According to ML-DFT-r2SCAN, CaAlTaO5 in #15 has a me* of 1.4 m0. At the ML-DFT-r2SCAN level, LaTa(PO4)2(SO4) in Cc shows a me* of 5 m0. At the ML-r2SCAN+rVV10 level, Li2CN2 in #58 shows a me* of 0.8 m0. At the ML-r2SCAN+rVV10 level, BaCaHgSe3 in #63 shows a me* of 0.25 m0. At the ML-DFT-r2SCAN level, Li2CdHCl3 in #55 shows a me* of 0.6 m0. At the ML-r2SCAN+U+rVV10 level, FeTeO4Cl in #129 shows a me* of 7 m0. At the ML-DFT-r2SCAN level, Cs2Ga3 in #139 shows a me* of 0.3 m0. At the ML-r2SCAN+rVV10 level, C6H3ONCl4 in P-1 shows a me* of 5 m0. According to ML-r2SCAN+rVV10, Rb3Gd2ScO6 in #12 has a me* of 0.7 m0. At the ML-r2SCAN+rVV10 level, Cs4K2BiAs in P-6m2 shows a me* of 0.18 m0. At the ML-DFT-r2SCAN level, K2LiPuO5 in #71 shows a me* of 5 m0. According to ML-DFT-r2SCAN, KBiS2O8 in #15 has a me* of 1.7 m0.